Predictions of a model fitted to DFT (not first-principles results).

crystal, symmetry, system, functional, valence band maximum below the vacuum level [eV]
triclinic PuS₂O₉, No. 2, "(010) surface, from the bulk band edges", ML-r2SCAN+U, 8.96
orthorhombic CdZn₃Te₄, No. 31, "(110) surface, from the bulk band edges", ML-r2SCAN+rVV10, 5.37
monoclinic C₆H₁₄N₂O₉, No. 15, "(100) surface, from the bulk band edges", ML-DFT-r2SCAN, 6.24
orthorhombic GaCl₂F, No. 71, "(011) surface, from the bulk band edges", ML-DFT-r2SCAN, 9.06
orthorhombic Na₃TaS₄, No. 43, "(010) surface, from the bulk band edges", ML-DFT-r2SCAN, 5.89
orthorhombic Sr₂ZnRhO₅, No. 36, "(130) surface, from the bulk band edges", ML-DFT-r2SCAN, 3.87
Y2(CN2)3, R-3c, "(01-12) surface, from the bulk band edges", ML-DFT-r2SCAN, 6.67
orthorhombic Au₂SiTe₂S, No. 36, "(010) surface, from the bulk band edges", ML-DFT-HSE06, 5.20